# Properties predicted by machine learning for real and hypothetical materials (not calculations)

* Se impurity in Cu at T = 750 K: ML-r2SCAN ΔG_seg (bulk → GB) -0.79 eV
* Hg impurity in Mo at T = 750 K: ML-r2SCAN ΔG_seg (bulk → GB) -1.26 eV
* Te in Ti at 600 K: ML-r2SCAN ΔG_seg (bulk → GB) -0.45 eV
* Al impurity in Pd at T = 600 K: ML-r2SCAN ΔG_seg (bulk → GB) -0.17 eV
* Cl in Mo at 800 K: ML-r2SCAN ΔG_seg (bulk → GB) -2.21 eV
* Zn impurity in Au at T = 600 K: ML-r2SCAN ΔG_seg (bulk → GB) -0.19 eV
* Y impurity in Cu at T = 700 K: ML-r2SCAN ΔG_seg (bulk → GB) -1.42 eV
* In impurity in Ni at T = 600 K: ML-r2SCAN ΔG_seg (bulk → GB) -0.74 eV
* Mg impurity in Pt at T = 900 K: ML-r2SCAN ΔG_seg (bulk → GB) 0.06 eV
* Br impurity in Ni at T = 650 K: ML-r2SCAN ΔG_seg (bulk → GB) -1.26 eV
* Pt impurity in Ti at T = 400 K: ML-r2SCAN ΔG_seg (bulk → GB) -0.44 eV
* O impurity in Al at T = 900 K: ML-r2SCAN ΔG_seg (bulk → GB) -0.29 eV
* P impurity in Mo at T = 750 K: ML-r2SCAN ΔG_seg (bulk → GB) -1.78 eV
* Ir impurity in Pt at T = 750 K: ML-r2SCAN ΔG_seg (bulk → GB) 0.05 eV
* Mg impurity in Ir at T = 750 K: ML-r2SCAN ΔG_seg (bulk → GB) -0.39 eV
* In impurity in Ni at T = 900 K: ML-r2SCAN ΔG_seg (bulk → GB) -0.72 eV
* Na in Ru at 900 K: ML-r2SCAN ΔG_seg (bulk → GB) -0.92 eV
* Rh in Al at 500 K: ML-r2SCAN ΔG_seg (bulk → GB) -0.51 eV
* Mn impurity in Ti at T = 550 K: ML-r2SCAN ΔG_seg (bulk → GB) -0.17 eV
* Pt impurity in Ti at T = 900 K: ML-r2SCAN ΔG_seg (bulk → GB) -0.42 eV
* Mg impurity in Co at T = 600 K: ML-r2SCAN ΔG_seg (bulk → GB) -0.53 eV
* Cd impurity in Al at T = 800 K: ML-r2SCAN ΔG_seg (bulk → GB) -0.37 eV
* Ru solute in hcp Co at 550 K: ML-r2SCAN ΔG_seg (bulk → GB) -0.20 eV
* Ta impurity in W at T = 400 K: ML-r2SCAN ΔG_seg (bulk → GB) -0.27 eV